# Predictions of a model fitted to DFT (not simulated directly)

## tetragonal SeCo4Al3 (space group No. 123), neutral Co monovacancy, Co-rich growth conditions
ML-DFT (r2SCAN) results
energy of formation: 0.38 eV

## monoclinic Zr2Ta3Si4 (space group No. 14), neutral Ta monovacancy, Ta-rich growth conditions
ML-DFT (r2SCAN) results
energy of formation: 2.56 eV

## tetragonal SrCu2GeS4 (space group No. 121), neutral S monovacancy, S-rich growth conditions
ML-r²SCAN+rVV10 results
energy of formation: 2.08 eV

## hexagonal Pd2AlC (space group No. 194), neutral Pd monovacancy, Pd-rich growth conditions
ML-DFT (r2SCAN) results
energy of formation: 1.42 eV

## trigonal LaSc15In32O72 (space group No. 143), neutral O monovacancy, O-rich growth conditions
ML-DFT (r2SCAN) results
energy of formation: 4.20 eV

## cubic Zn2YTaO6 (space group No. 225), neutral O monovacancy, O-rich growth conditions
ML-DFT (r2SCAN) results
energy of formation: 5.04 eV

## BaPd5Sb2 (space group Immm), neutral Ba vacancy, Ba-rich
ML-DFT (r2SCAN) results
energy of formation: 3.87 eV

## CaNiPF (space group P4/nmm), neutral Ni vacancy, Ni-rich
ML-DFT (r2SCAN) results
energy of formation: 1.38 eV

## Sn3BiSe6 (space group P21/m), neutral Se vacancy, Se-rich
ML-r²SCAN+rVV10 results
energy of formation: 0.79 eV

## triclinic ZnMn3O6 (space group No. 2), neutral O monovacancy, O-rich growth conditions
ML-DFT (r2SCAN) results
energy of formation: 3.15 eV

## rhombohedral Mg4Te3Se (space group No. 160), neutral Te monovacancy, Te-rich growth conditions
ML-r²SCAN+rVV10 results
energy of formation: 3.78 eV

## orthorhombic Cs2CuNbS4 (space group No. 44), neutral S monovacancy, S-rich growth conditions
ML-DFT (r2SCAN) results
energy of formation: 3.89 eV